- amorphous Ge51Ga11As8S30: ML-HSE06 (remark: a learned potential made the glass) predicted bandgap without tail states 1.7 eV
- BaSr3Al6Cu2Ge2Au6 (P21/m): ML-r²SCAN plasma energy ħω_p 3.8 eV
- ScGa$_4$V$_5$ (P6$_3$/mmc): ML-r²SCAN predicted band gap E$_g$ 0.0 eV
- crystalline HfScN$_2$ deposited on amorphous hafnium oxide, with 7 O/nm² at the interface: ML-r²SCAN (remark: a learned potential made the glass; this method failed a lab check) Φ$_m$,eff 4.0 eV
- Ba4PdO6 (R-3c), at 300 K: ML-r²SCAN lattice thermal conductivity κ$_l$ in the absence of isotopic disorder 2.9 W/(m·K)
- ML bismuth oxyiodide/palladium(110): ML-r2SCAN+rVV10 work of separation without relaxation 1.1 J/m²
- a-Y$_{79}$N$_{11}$H$_{10}$ (ρ = 2.498 g/cm³): ML-r2SCAN+rVV10 (remark: a learned potential made the glass) Young's modulus 62 GPa
- Rb2CdH4 (Pnma), H vacancy: ML-r2SCAN with HSE06 band edges (remark: further charges may be stable) trap level E$_t$ − E$_v$ (+/0) 2.9 eV
- CuIr$_3$Sc$_3$Ga$_2$ (P$\bar{6}$2m): ML-r²SCAN modulus of rigidity 68 GPa
- ML gallium(II) sulfide/1T-TaSe$_2$: ML-r2SCAN+rVV10 work of separation without relaxation 0.3 J/m²
- cubic indium antimonide (110) on top of monoclinic AlGa$_3$N$_4$(010) [wurtzite (11-20)]: ML-r2SCAN+rVV10 (remark: this method failed a lab check) work of separation 0.8 J/m²
- Ba$_2$CaRuO$_6$ (Fm$\bar{3}$m): ML-r2SCAN+U E$_{form}$ -2.5 eV atom⁻¹
- Cs$_3$RbNa$_2$As$_2$ (P3m1), (0001) surface plane: ML-r2SCAN+rVV10 surface energy per unit area 0.2 J/m²
- Ba4As2Br (R-3m): ML-r2SCAN+rVV10 compression modulus 20 GPa
- SnTeO$_4$ (P2$_1$/m): ML-r2SCAN+rVV10 compression modulus 59 GPa
- C$_{12}$H$_{16}$Cl$_2$Br$_2$Si (P$\bar{1}$): ML-r2SCAN+rVV10 hole effective mass m$_p$* 8 m₀
- amorphous Ge76Ti14Si10 oxide: ML-r2SCAN with HSE06's shift (remark: a learned potential made the glass; this method failed a lab check) predicted Tauc gap 5.0 eV
- NaCu$_2$O$_3$ (Pmmn), (111) surface plane: ML-r2SCAN+rVV10 surface energy per unit area 0.8 J/m²
- amorphous Ho$_{0.8}$Ca$_{0.2}$O$_{1.4}$/ML molybdenum disulfide heterojunction: ML-r2SCAN with hybrid band edges (remark: a learned potential made the glass; this method failed a lab check; 4f levels left out) CBO (barrier for electrons) 3.3 eV
- nickel disilicide on top of 6H-SiC(0001): ML-r²SCAN interfacial energy γ 1.6 J/m²
- interface between CuAu(101) and Zr-terminated strontium zirconate (101) (orthorhombic perovskite type): ML-r2SCAN+rVV10 with HSE06 band edges electron Schottky barrier 2.3 eV
- Ta$_2$WSe$_6$ (C2/m): ML-r2SCAN+rVV10 plasma energy ħω_p 1.8 eV
- a-Al$_2$O$_3$-SrO-SiO$_2$ (21.7 mol% SrO and 11.7 mol% SiO$_2$, balance Al$_2$O$_3$): ML-r2SCAN+rVV10 (remark: a learned potential made the glass) formation energy per atom -3.2 eV atom⁻¹
- Li2GaBN2 (P42/mnm): ML-r2SCAN+rVV10 modulus of rigidity 45 GPa